Estimates for ideal, clean interfaces

With surrogate r2SCAN+rVV10, we obtain for an orthorhombic Fe$_3$Al$_2$Si$_4$ (010)/cubic Li$_2$S (111) junction (remark: this method failed a lab check: work of separation) a work of separation W$_{sep}$ of 0.95 J/m2.